compound; space group; theory; bulk modulus B [GPa]
YAgZn₄; P6/mmm; ML-r²SCAN; 87
ordered Ba₀.₅Sr₁.₅Mg₀.₇₅Zn₀.₂₅Cl₆; P1; ML-r2SCAN+rVV10; 33.1
Ti13Si3; Pmm2; ML-r²SCAN; 126
Rb3AgPb4; Pmmn; ML-r²SCAN; 13.1
Mg₁₆MnGe; P1̄; ML-r²SCAN; 41.7
Sc₈PtV₇O₃₂; C2; ML-r²SCAN; 152
Ca3B2N4; Cmmm; ML-r²SCAN; 89
Y₅NiPd₄Rh; Pmn2₁; ML-r²SCAN; 98
Ca₂Hf₃C₃O₂; I4/mmm; ML-r²SCAN; 177
C9H3Cl3N4O5; P21; ML-r2SCAN+rVV10; 14.6
Y₄Ga₂Pt₃O₁₅; R32; ML-r²SCAN; 181
ordered MgIn₁.₅Al₀.₅O₄; C2/m; ML-r²SCAN; 161
NbV₂Ge₆Mo₂C; P321; ML-r²SCAN; 180
Sb₂PtF₁₂; P1̄; ML-r2SCAN+rVV10; 22.0
Li6MgI8; Fm-3m; ML-r²SCAN; 18.4
Fe₃InIr₂O₉; P6₃/mcm; ML-r²SCAN; 209
MgIn5Bi; P4/mmm; ML-r²SCAN; 40.7
Pd₂AgGa; Fm3̄m; ML-r²SCAN; 152
La₄PtPSe₂; P2/m; ML-r2SCAN+rVV10; 71
MnAsO₄·2H₂O; P2₁/c; ML-r2SCAN+U; 51.7
Zr₃Mo₂WO₁₅; P2₁/c; ML-r²SCAN; 53
Zr₃Ni₄Pt₂; P6̄2m; ML-r²SCAN; 184
Sn₂GeRuS₄; Cmc2₁; ML-r²SCAN; 49.4
Nb₃Ga₁₂Cu₈Ni₁₆Sn₃; P4/mmm; ML-r²SCAN; 164